* Ni4Pd3Pt2 (C2/m): ML-r²SCAN ħω_p 5.05 eV
* BaSb2O(AlO3)2 (Cmcm), (001) surface: ML-r²SCAN ionization potential 5.25 eV
* cubic antiperovskite Mg3SbN: ML-r²SCAN (remark: without LO-TO splitting) highest optical phonon frequency at Γ 440 cm⁻¹
* cubic Mg2BeCdF8(210) slab (P-43m, No. 215), from the bulk band edges: ML-HSE ionization potential 10.73 eV
* cubic MgAl2O4 (100) deposited on tetragonal AlInAs2 (100) [zincblende (110)], coincidence cell 4: ML-r2SCAN+rVV10 with HSE06 band edges hole barrier from MgAl2O4 into AlInAs2 -3.93 eV
* ScAsS3 (Pmm2): ML-r2SCAN+rVV10 bulk modulus K 32.7 GPa
* SbPbKCl6 (P-31c): ML-r2SCAN+rVV10 electron band mass 1.34 m₀
* amorphous Mg47Si31Al22 oxide: an ML model of a learned potential specific mass 2.72 g/cc